# Machine-learning estimates for known or invented materials

[ML-r2SCAN+rVV10] amorphous La59W27Sc14 oxide (remark: a learned potential made the glass): gravimetric density = 6.27 g/cm^3
[ML-DFT (r2SCAN)] amorphous Co30Fe24B21Ti25 (remark: a learned potential made the glass): gravimetric density = 6.75 g/cm^3
[ML-DFT (r2SCAN)] B65Mo16P19 glass (remark: a learned potential made the glass): gravimetric density = 5.43 g/cm^3
[ML-r2SCAN+rVV10] Nb0.33Zr0.32La0.2Al0.15O1.99 glass (remark: a learned potential made the glass): gravimetric density = 5.15 g/cm^3
[ML-r2SCAN+rVV10] As21Sb3Se23Si53 glass (remark: a learned potential made the glass): gravimetric density = 3.54 g/cm^3
[ML-r2SCAN+rVV10] Si0.52Zr0.29Ge0.19O2 glass (remark: a learned potential made the glass): gravimetric density = 3.32 g/cm^3
[ML-r2SCAN+rVV10] As29In30Si20Te21 glass (remark: a learned potential made the glass): gravimetric density = 5.41 g/cm^3
[ML-r2SCAN+rVV10] amorphous Si51Al35P14 oxide (remark: a learned potential made the glass): gravimetric density = 2.39 g/cm^3
[ML-r2SCAN+rVV10] amorphous Zr76Sr24 oxide (remark: a learned potential made the glass): gravimetric density = 5.15 g/cm^3
[ML-DFT (r2SCAN)] amorphous Zr36Na45Ni19 (remark: a learned potential made the glass): gravimetric density = 3.83 g/cm^3
[ML-r2SCAN+rVV10] amorphous Ga17Te9Se74 (remark: a learned potential made the glass): gravimetric density = 4.60 g/cm^3
[ML-r2SCAN+rVV10] amorphous Sb80Pb20 oxynitride with 24% N (remark: a learned potential made the glass): gravimetric density = 6.29 g/cm^3
[ML-r2SCAN+rVV10] Hf0.46Si0.29Al0.16Zr0.09O1.92 glass (remark: a learned potential made the glass): gravimetric density = 6.07 g/cm^3
[ML-DFT (r2SCAN)] amorphous Ta32Fe43B25 (remark: a learned potential made the glass): gravimetric density = 11.65 g/cm^3
[ML-r2SCAN+rVV10] Mg0.55Hf0.45OxNy glass (N/(N+O) = 0.51) (remark: a learned potential made the glass): gravimetric density = 6.73 g/cm^3
[ML-r2SCAN+rVV10] amorphous Te69Nb24Si7 oxide (remark: a learned potential made the glass): gravimetric density = 5.12 g/cm^3